Estimates for ideal, clean interfaces

Formula; Functional; Remark; Interfacial work of separation [J/m^2]
tetragonal zirconia-type ZrO2(101) covered by AgMg(110); ML-predicted r2SCAN+rVV10; this method failed a lab check: a work of adhesion's change between two substrates; 0.96
quartz-type GeO2(0001) covered by Ag(001); ML-predicted r2SCAN+rVV10; this method failed a lab check: a work of adhesion's change between two substrates; 0.48
Pnma Ru4Si3(001) on P-62m TaN(10-10); ML-predicted r2SCAN+rVV10; -; 3.91
Rb2SnCl6(100) on a BaS3(100) substrate; ML-predicted r2SCAN+rVV10; -; 0.31
I-42m Cu2ZnGeS4(001) on Fm-3m KF(100); ML-predicted r2SCAN+rVV10; -; 0.42
P63/mcm Nb5N6(0001) on Pnma SnS(100); ML-predicted r2SCAN+rVV10; this method failed a lab check: work of separation; 1.75
Ir(110) on a Pd2Ge(10-10) substrate; ML-predicted r2SCAN+rVV10; -; 4.07
CuAl2(101) on a KHoS2(10-14) substrate; ML-predicted r2SCAN+rVV10; this method failed a lab check: work of separation; 0.93
Pm-3m HoTl(100) on Fm-3m Au(100); ML-predicted r2SCAN+rVV10; -; 3.38
Sb(0001) on a CaTe(100) substrate; ML-predicted r2SCAN+rVV10; this method failed a lab check: work of separation; 0.28
TiB(101) on a Li2PdO2(001) substrate; ML-predicted r2SCAN+rVV10; this method failed a lab check: work of separation; 3.39
Ru7B3(10-10) on a RbBr(100) substrate; ML-predicted r2SCAN+rVV10; this method failed a lab check: work of separation; 0.78
Ni(100) on a ZrOS(110) substrate; ML-predicted r2SCAN+rVV10; this method failed a lab check: work of separation; 2.25
Fm-3m Pt(100) on Fm-3m LiBr(100); ML-predicted r2SCAN+rVV10; this method failed a lab check: work of separation; 0.75
PtCoO2(11-20) on a PdCoO2(01-12) substrate; ML-predicted r2SCAN+rVV10; -; 1.96
Nb3Si2(100) on a HfH2(101) substrate; ML-predicted r2SCAN+rVV10; -; 2.84
B-ended AlB2(0001) covered by Os(0001); ML-predicted r2SCAN+rVV10; this method has passed no lab check, and failed one on pairs that react; 3.97
BaNbO3(110) on a NdSe(100) substrate; ML-predicted r2SCAN+rVV10; -; 1.34
CaTiO3(010) on an YScO3(001) substrate; ML-predicted r2SCAN+rVV10; -; 1.6
Mo(111) on a Sc5Ge3(10-10) substrate; ML-predicted r2SCAN+rVV10; -; 3.58
Bi2Te2Se(0001) on a Bi2O2S(011) substrate; ML-predicted r2SCAN+rVV10; -; 0.3
Pd(100) on a TiSb2(101) substrate; ML-predicted r2SCAN+rVV10; -; 3.59
Cs(110) on a Ge(111) substrate; ML-predicted r2SCAN+rVV10; this method failed a lab check: work of separation; 1.03
Fm-3m PtIn2(111) on R32 Ni3S2(01-12); ML-predicted r2SCAN+rVV10; -; 2.09
I4/mcm CoSn2(110) on P63/mmc Sr(10-10); ML-predicted r2SCAN+rVV10; -; 1.8
HfTe2(0001) on a Si2N2O(110) substrate; ML-predicted r2SCAN+rVV10; this method failed a lab check: work of separation; 0.47
CoSn(0001) on an AuZn(100) substrate; ML-predicted r2SCAN+rVV10; -; 3.02
YMg(110) on a Pt(111) substrate; ML-predicted r2SCAN+rVV10; -; 4.46
KMgF3(100) on a CuScO2(11-20) substrate; ML-predicted r2SCAN+rVV10; -; 1.07
V(110) on a MgV2O6(001) substrate; ML-predicted r2SCAN+rVV10; this method failed a lab check: work of separation; 3.3
SrSb2O6(10-11) on a BaCu4S3(010) substrate; ML-predicted r2SCAN+rVV10; -; 0.88
ThNi2(10-10) on a PtIn2(111) substrate; ML-predicted r2SCAN+rVV10; -; 2.75